Q: What does ML-r²SCAN+rVV10 give for HfLa₃Rb₃Se₈ (R3̄m, #166)?
A: The effective mass (holes) is 1.12 m₀.

Q: What does ML-r2SCAN give for NdMnMg₂Te₄ (Pmn2₁, #31)?
A: The effective mass (holes) is 1.55 m₀.